Surrogate-model predictions

3C-SiC (F-43m), Ga on C's site next to Mg on Si's site by ML-DFT-HSE06 (remark: shallow levels aren't counted) -> (+2/+1) double donor level above the valence band 0.07 eV
α-Al2O3, (Cd_{Al}–C_{Al}) defect complex by ML-predicted DFT-HSE06 -> binding energy Eb (energy released on pairing) for neutral defects 4.69 eV
HfO2 (Pca2_1), (O_{i}–Sn_{Hf}) defect complex by ML-predicted DFT-HSE06 -> binding energy Eb (energy released on pairing) for neutral defects 0.11 eV